Machine-learning estimates, not calculations

- tetragonal tin (110) on top of hexagonal nickel nitride (11-21): surrogate r2SCAN+rVV10 ideal work of separation 2.7 J m⁻²
- tetragonal CoGa3 (001) on top of tetragonal CuAu (110): surrogate r2SCAN+rVV10 ideal work of separation 2.7 J m⁻²
- film of Al3Sc (111) on orthorhombic perovskite-type yttrium orthoaluminate (100): surrogate r2SCAN+rVV10 (remark: this method failed a lab check: a work of adhesion's change between two substrates) ideal work of separation 1.5 J m⁻²
- hexagonal molybdenum mononitride (11-20) on top of B2 PrMg (110): surrogate r2SCAN+rVV10 ideal work of separation 3 J m⁻²
- CuZn(110) on Mo-ended SrMoO3(001) (cubic perovskite structure): surrogate r2SCAN+rVV10 (remark: this method has passed no lab check, and failed one on pairs that react) ideal work of separation 1.6 J m⁻²
- hcp erbium (10-10) on top of tetragonal zirconium trialuminide (001): surrogate r2SCAN+rVV10 ideal work of separation 2.9 J m⁻²
- Pm-3m VIr3(111) on I4/mmm Pa(110): surrogate r2SCAN+rVV10 ideal work of separation 5.2 J m⁻²
- rhombohedral Bi3Se4 (0001) on top of wurtz-kesterite Ag2ZnSiS4 (010): surrogate r2SCAN+rVV10 (remark: this method failed a lab check: work of separation) ideal work of separation 0.3 J m⁻²
- antifluorite diiridium phosphide (100) on top of cubic LaMg (100): surrogate r2SCAN+rVV10 ideal work of separation 4.4 J m⁻²
- α-MoB (001) on top of tetragonal silver hexafluorotantalate (001): surrogate r2SCAN+rVV10 (remark: this method failed a lab check: work of separation) ideal work of separation 1 J m⁻²
- orthorhombic scandium monosilicide (111) on top of cubic Sr3SnO (100): surrogate r2SCAN+rVV10 ideal work of separation 1.3 J m⁻²
- β-W (110) on top of monoclinic niobium diantimonide (10-1): surrogate r2SCAN+rVV10 ideal work of separation 2.6 J m⁻²
- orthorhombic Bi2GeO5 (110) on top of rhombohedral gallium borate (10-11): surrogate r2SCAN+rVV10 ideal work of separation 0.8 J m⁻²
- cubic cesium lead fluoride (100) on top of orthorhombic thorium disulfide (011): surrogate r2SCAN+rVV10 ideal work of separation 0.8 J m⁻²
- monoclinic CuAl (11-2) on top of cubic MgPd (110): surrogate r2SCAN+rVV10 ideal work of separation 2.7 J m⁻²
- rhombohedral KErTe2 (0001) on top of monoclinic arsenic trisulfide (010): surrogate r2SCAN+rVV10 ideal work of separation 0.4 J m⁻²
- tetragonal Mo3B2 (100) on top of rhombohedral aluminum fluoride (01-12): surrogate r2SCAN+rVV10 (remark: this method failed a lab check: work of separation) ideal work of separation 0.8 J m⁻²
- monoclinic bismuth vanadate (11-1) on top of tetragonal Ba2TiSi2O8 (110): surrogate r2SCAN+rVV10 ideal work of separation 1.5 J m⁻²
- hexagonal thulium (0001) on top of tetragonal tungsten monoboride (001): surrogate r2SCAN+rVV10 ideal work of separation 4 J m⁻²
- hexagonal zirconium diboride (0001) on top of hexagonal YGa2 (0001): surrogate r2SCAN+rVV10 ideal work of separation 4.2 J m⁻²
- cubic rhodium silicide (100) on top of L-Mg2NF (001): surrogate r2SCAN+rVV10 (remark: this method failed a lab check: work of separation) ideal work of separation 1.2 J m⁻²
- orthorhombic YGe3 (021) on top of rhombohedral bismuth selenide (0001): surrogate r2SCAN+rVV10 (remark: this method failed a lab check: work of separation) ideal work of separation 0.5 J m⁻²
- Sc(0001) on TaN-ended Ta2N(10−11) (ε-Fe2N structure): surrogate r2SCAN+rVV10 (remark: this method has passed no lab check, and failed one on pairs that react) ideal work of separation 3.5 J m⁻²
- tetragonal zinc fluoride (100) on top of orthorhombic BaB2Se6 (001): surrogate r2SCAN+rVV10 ideal work of separation 0.4 J m⁻²
- tetragonal Sr2Nb5O9 (001) on top of rhombohedral cesium germanium iodide (11-20): surrogate r2SCAN+rVV10 (remark: this method failed a lab check: work of separation) ideal work of separation 0.7 J m⁻²
- tetragonal pentamolybdenum trisilicide (110) on top of C15 ScNi2 (110): surrogate r2SCAN+rVV10 ideal work of separation 4.5 J m⁻²
- α2-Ti3Al (20-21) on top of palmierite-type Ba3P2O8 (01-15): surrogate r2SCAN+rVV10 (remark: this method failed a lab check: work of separation) ideal work of separation 1.6 J m⁻²
- tetragonal Nb3Si2 (100) on top of cubic titanium carbide (100): surrogate r2SCAN+rVV10 ideal work of separation 3.2 J m⁻²
- hexagonal scandium diboride (11-20) on top of hexagonal tantalum diboride (10-11): surrogate r2SCAN+rVV10 ideal work of separation 3 J m⁻²
- Fm-3m TiC(100) on P-6m2 MoP(10-10): surrogate r2SCAN+rVV10 ideal work of separation 1.6 J m⁻²
- film of thallium (0001) on M′-fergusonite-type yttrium tantalate (−111): surrogate r2SCAN+rVV10 (remark: this method failed a lab check: a work of adhesion's change between two substrates) ideal work of separation 0.4 J m⁻²
- film of lithium (110) on FeSi-type rhodium silicide (001): surrogate r2SCAN+rVV10 (remark: this method has passed no lab check, and failed one on pairs that react) ideal work of separation 2.3 J m⁻²